## film of CaSe(100) (Fm-3m) on InAs(110) (F-43m)
ML-r2SCAN+rVV10 with HSE06 band edges results
conduction band step from InAs to CaSe: 1.78 eV

## RuZnPdP2 [P4/nmm]
ML-r²SCAN results
θ_D: 319 K

## BiLaTe2S [R3m]
ML-r2SCAN+rVV10 results
electron mass parallel to the c-axis: 1.07 m_0

## C8H17BrCa2 [P21]
ML-r2SCAN + spin-orbit coupling results
r2SCAN gap with SOC: 4.78 eV

## Y12Bi7 [P-6]
ML-r²SCAN results
volume-specific absorption cross-section σ_abs/V of a small sphere in H₂O (400–700 nm): 14.2 μm²/μm³

## tin ditelluride (SnTe2) [I-42d], at 300 kelvin
ML-r2SCAN+rVV10 results
median phonon lifetime (heat-carrying modes): 10.9 ps

## HgGa2Te2Se2 [P1]
ML-r2SCAN+rVV10 shifted to the HSE06 gap results
real refractive index (589 nm): 3.48

## Ti2Cr12P7 [P-6]
ML-r²SCAN results
Im ε_inter at ħω = 5 eV: 9.1

## DyNb10Mo6P2S8O8 [R-3]
ML-r²SCAN results
θ_D: 442 K

## NaInGe [P1]
ML-r²SCAN results
bulk modulus (K): 36 GPa

## Y4Al3Ge3IrPt4 [P63mc]
ML-r²SCAN results
Im ε_inter at ħω = 2 eV: 17.2

## Sr16Ca8La3Y12 [P-6m2]
ML-r²SCAN results
bulk resistivity × electron mean free path: 72 ×10⁻¹⁶ Ω m²